# Estimates from a network trained on simulations for real and hypothetical materials

We ran ML-r2SCAN with hybrid band edges, after melting in r2SCAN on the amorphous Sc2O3/InGaAs2 insulator-semiconductor interface (remark: this method failed a lab check) and found that its ΔE_c (barrier for electrons) is 2.72 eV.

When the amorphous Ta0.6Dy0.4O2.1/monolayer MoS2 insulator-semiconductor interface is calculated with ML-r2SCAN with hybrid band edges (remark: a learned potential made the glass; this method failed a lab check; 4f levels left out), the ΔE_c (barrier for electrons) is 1.98 eV.

When the amorphous Y0.7La0.3O0.91N0.39/monolayer MoS2 insulator-semiconductor interface is calculated with ML-r2SCAN with hybrid band edges (remark: a learned potential made the glass; this method failed a lab check), the ΔE_c (barrier for electrons) is 2.45 eV.

When amorphous TiO2 on InGaP2 is calculated with ML-r2SCAN with hybrid band edges (remark: a learned potential made the glass; this method failed a lab check), the ΔE_c (barrier for electrons) is 0.57 eV.